Estimates for ideal, clean interfaces

When Ba(110) on SiO2(001) (α-cristobalite structure) is calculated with surrogate r²SCAN+rVV10 (remark: this method failed a lab check: a work of adhesion's change between two substrates), the interfacial cleavage energy is 2.7 J/m2.

When Pnma IrSi(101) on Pm-3m TmIn3(111) is calculated with surrogate r²SCAN+rVV10, the work of separation (WoS) is 2.3 J/m2.

We ran surrogate r²SCAN+rVV10 on Im-3m Ta(111) on I-4 InPS4(100) (remark: this method failed a lab check: work of separation) and found that its work of separation (WoS) is 3.3 J/m2.

We ran surrogate r²SCAN+rVV10 on WC-type ZrTe(10-10) on trigonal Ag2BaS2(0001) (remark: this method failed a lab check: work of separation) and found that its work of separation (WoS) is 0.6 J/m2.